Task: estimate the ML-HSE06+SOC result for the junction between Zn₀.₁₈₇₅Cd₀.₁₂₅Mg₀.₆₈₇₅S₀.₇₅Se₀.₂₅ and GaAs, (110) orientation, at the in-plane lattice constant of Ge.
Answer: estimated band gap of Zn₀.₁₈₇₅Cd₀.₁₂₅Mg₀.₆₈₇₅S₀.₇₅Se₀.₂₅ 3.54 eV